ML-r²SCAN+rVV10 with HSE06 band edges predicts that Ir(111)/zinc blende-structured SiC(110) has an Ec − EF at the interface of 0.90 eV.
ML-r²SCAN+rVV10 predicts that C2H8As6O2 (space group Pna2_1) has an electron effective mass m* of 1.18 m_e.